# Neural-network predictions for materials that may not exist (not simulated directly)

[ML-DFT (PBEsol)] orthorhombic Y2GaTe (Cmcm): bulk modulus = 68 GPa
[ML-r2SCAN meta-GGA] Co0.58Fe0.2Y0.14B0.08 glass (remark: a learned potential made the glass; the modulus is about 15% above a fully relaxed glass's): Young's modulus = 112 GPa
[ML-r2SCAN meta-GGA] TiPtMoMn (F-43m): plasma energy ħω_p = 3.30 eV
[ML-r2SCAN meta-GGA] KMgHF2 (P63/mmc): bulk modulus = 56 GPa